Output of a DFT surrogate for real and hypothetical materials (not calculations):

When K-doped Ti at 650 K is calculated with ML-DFT (r2SCAN), the grain boundary segregation free energy is -0.5 eV.

When Be in Ni at 550 K is calculated with ML-DFT (r2SCAN), the grain boundary segregation free energy is -0.4 eV.

We ran ML-DFT (r2SCAN) on the Ni(Ti) alloy at 500 K and found that its grain boundary segregation free energy is -0.4 eV.

We ran ML-DFT (r2SCAN) on the Ta(In) alloy at 500 K and found that its grain boundary segregation free energy is -0.4 eV.

When the Pt(I) alloy at 900 K is calculated with ML-DFT (r2SCAN), the grain boundary segregation free energy is -1.0 eV.

When the Al(Se) alloy at 850 K is calculated with ML-DFT (r2SCAN), the grain boundary segregation free energy is -0.9 eV.

When C in Co at 550 K is calculated with ML-DFT (r2SCAN), the grain boundary segregation free energy is -0.7 eV.

When the Co(Sb) alloy at 550 K is calculated with ML-DFT (r2SCAN), the grain boundary segregation free energy is -0.7 eV.

We ran ML-DFT (r2SCAN) on the Al(Ca) alloy at 650 K and found that its grain boundary segregation free energy is -1.1 eV.

When Zr in Ta at 450 K is calculated with ML-DFT (r2SCAN), the grain boundary segregation free energy is -0.5 eV.

When the Ag(Sb) alloy at 900 K is calculated with ML-DFT (r2SCAN), the grain boundary segregation free energy is -0.1 eV.

When Br in Cu at 400 K is calculated with ML-DFT (r2SCAN), the grain boundary segregation free energy is -1.2 eV.

We ran ML-DFT (r2SCAN) on the Ti(Ru) alloy at 650 K and found that its grain boundary segregation free energy is -0.5 eV.

We ran ML-DFT (r2SCAN) on the W(Ta) alloy at 900 K and found that its grain boundary segregation free energy is -0.2 eV.

When O in Ag at 400 K is calculated with ML-DFT (r2SCAN), the grain boundary segregation free energy is -0.4 eV.

We ran ML-DFT (r2SCAN) on the Mo(Ru) alloy at 850 K and found that its grain boundary segregation free energy is -0.9 eV.